Estimated by a model fitted to DFT

estimated r2SCAN+rVV10 run on orthorhombic Cr3C2(100) covered by rhombohedral Bi4Se3(0001) finished: work of separation = 2.19 J m⁻²
estimated r2SCAN+rVV10 run on Fd-3m YPt2(111) on Fm-3m ScB12(111) finished: work of separation = 4.8 J m⁻²
estimated r2SCAN+rVV10 run on cubic YN(100) covered by cubic ZrIr3(100) (remark: this method failed a lab check: work of separation) finished: work of separation = 2.46 J m⁻²
estimated r2SCAN+rVV10 run on tetragonal AgGaS2(101) covered by MgCu2-type HfMo2(100) (remark: this method failed a lab check: work of separation) finished: work of separation = 2.88 J m⁻²
estimated r2SCAN+rVV10 run on rhombohedral RbDyS2(10-14) covered by cubic GaSb(110) finished: work of separation = 0.47 J m⁻²
estimated r2SCAN+rVV10 run on rhombohedral RbErO2(0001) covered by monoclinic NdS2(100) finished: work of separation = 0.33 J m⁻²
estimated r2SCAN+rVV10 run on orthorhombic Ba3P4(100) covered by rhombohedral Zr3O(11-23) (remark: this method failed a lab check: work of separation) finished: work of separation = 2.46 J m⁻²
estimated r2SCAN+rVV10 run on t-HfO2(001) covered by orthorhombic perovskite SrNbO3(101) (remark: this method failed a lab check: work of separation) finished: work of separation = 1.49 J m⁻²
estimated r2SCAN+rVV10 run on tetragonal CaMoO4(001) covered by rhombohedral RbHoS2(0001) finished: work of separation = 0.24 J m⁻²
estimated r2SCAN+rVV10 run on tetragonal Ta2Si(211) covered by orthorhombic CoB(210) finished: work of separation = 4.29 J m⁻²
estimated r2SCAN+rVV10 run on Pm-3m ScPd3(111) on Pm-3m LaMg(110) finished: work of separation = 2.78 J m⁻²
estimated r2SCAN+rVV10 run on trigonal MgBr2(0001) covered by cubic TiIr3(110) (remark: this method failed a lab check: work of separation) finished: work of separation = 0.47 J m⁻²
estimated r2SCAN+rVV10 run on R-3m NaInS2(10-14) on P31c Si3N4(10-10) finished: work of separation = 1.27 J m⁻²
estimated r2SCAN+rVV10 run on hexagonal YSF(10-10) covered by TaN(10-10) [P-6m2] (remark: this method failed a lab check: work of separation) finished: work of separation = 0.46 J m⁻²
estimated r2SCAN+rVV10 run on I4/mmm Gd2BiO2(103) on Fm-3m Au(111) finished: work of separation = 1.24 J m⁻²
estimated r2SCAN+rVV10 run on Fd-3m MgCu2(110) on Im-3m W(110) finished: work of separation = 3.82 J m⁻²
estimated r2SCAN+rVV10 run on orthorhombic Sr3Sn2O7(100) covered by rhombohedral LaCuO2(01-12) finished: work of separation = 0.83 J m⁻²
estimated r2SCAN+rVV10 run on hexagonal NdGa2(0001) covered by CsCl-type TbMg(110) finished: work of separation = 2.04 J m⁻²
estimated r2SCAN+rVV10 run on tetragonal Cu2CdSiTe4(001) covered by cubic KMgF3(100) finished: work of separation = 0.26 J m⁻²
estimated r2SCAN+rVV10 run on Fm-3m Pt(111) on Fm-3m K2PtCl6(110) (remark: this method failed a lab check: work of separation) finished: work of separation = 0.64 J m⁻²
estimated r2SCAN+rVV10 run on Ga(010)/β-YF3-type YF3(111) (remark: this method failed a lab check: a work of adhesion's change between two substrates) finished: work of separation = 0.44 J m⁻²
estimated r2SCAN+rVV10 run on trigonal CaCd2As2(0001) covered by antifluorite Rh2P(100) (remark: this method failed a lab check: work of separation) finished: work of separation = 2.32 J m⁻²
estimated r2SCAN+rVV10 run on trigonal Tm2O2S(01-11) covered by cubic ZrO2(111) finished: work of separation = 1.21 J m⁻²
estimated r2SCAN+rVV10 run on I4/m Nb5Se4(110) on Cmcm ZrSi2(021) finished: work of separation = 1.22 J m⁻²
estimated r2SCAN+rVV10 run on Pnnm RuAs2(001) on P63/mmc MoS2(0001) finished: work of separation = 0.85 J m⁻²
estimated r2SCAN+rVV10 run on B1 NdSb(100) covered by tetragonal TiAlN2(001) [rock salt (100)] finished: work of separation = 1.27 J m⁻²
estimated r2SCAN+rVV10 run on cubic CdSe(100) covered by SnSe(010) [Cmcm] finished: work of separation = 0.44 J m⁻²
estimated r2SCAN+rVV10 run on SiO2(101) [P41212] covered by cubic Rb2Se(111) finished: work of separation = 1.52 J m⁻²
estimated r2SCAN+rVV10 run on hexagonal LaGa2(10-12) covered by cubic NbC(100) finished: work of separation = 1.69 J m⁻²
estimated r2SCAN+rVV10 run on C-type Lu2Si2O7(110) covered by cubic ThO2(111) finished: work of separation = 1.33 J m⁻²
estimated r2SCAN+rVV10 run on Ce(111)/Co2Si-type Ni2Si(101) (remark: this method has passed no lab check, and failed one on pairs that react) finished: work of separation = 3.43 J m⁻²
estimated r2SCAN+rVV10 run on D0a Cu3Al(100) covered by trigonal Ni2In3(0001) finished: work of separation = 2.13 J m⁻²